Approximate values from a learned model for materials that may not exist (not calculations)

According to ML-r2SCAN+rVV10, R-3m Sb(0001) on P-3m1 CaI2(0001) (remark: this method failed a lab check) has a work of separation of 0.19 J m⁻². At the ML-r2SCAN+rVV10 level, Zr5Te4 (110) (I4/m)/Nb3B4 (001) (Immm) (remark: this method failed a lab check) shows a work of separation of 2.18 J m⁻². At the ML-r2SCAN+rVV10 level, AlF3 (10-14) (R-3c)/BaSnO3 (110) (Pm-3m) (remark: this method failed a lab check) shows a work of separation of 2.00 J m⁻². According to ML-r2SCAN+rVV10, I4/mcm Zr2Si(001) on P-3m1 CaZn2As2(0001) (remark: this method failed a lab check) has a work of separation of 2.48 J m⁻². According to ML-r2SCAN+rVV10, ZrRu (100) (Pm-3m)/GeSe (100) (Pnma) (remark: this method failed a lab check) has a work of separation of 2.91 J m⁻². At the ML-r2SCAN+rVV10 level, CaCN2 (01-12) (R-3m)/CaHCl (001) (P4/nmm) (remark: this method failed a lab check) shows a work of separation of 0.31 J m⁻². According to ML-r2SCAN+rVV10, Sr2B2O5 (001) (P2_1/c)/Si (100) (Fd-3m), lattice match 4 (remark: this method failed a lab check) has a work of separation of 1.21 J m⁻². At the ML-r2SCAN+rVV10 level, Al4CO4 (010) (Cmc2_1)/ZrC (100) (Fm-3m) (remark: this method failed a lab check) shows a work of separation of 1.11 J m⁻².